Estimates from a network trained on simulations for materials that may not exist (not simulated directly):

At the ML-r²SCAN level, SnScPt2Ba (space group #119) shows a stiffness coefficient c13 of 71 GPa.

According to ML-r²SCAN, YbB6Ge6 (space group #38) has a bulk modulus (K) of 106 GPa.

At the ML-r²SCAN level, C12H14N2O3S (space group #2) shows an E(VB) − E(VB−1) of 0.087 eV.

According to ML-r²SCAN, CaSi3S4O2 (space group #4) has an effective mass of holes in the c direction of 2.77 mₑ.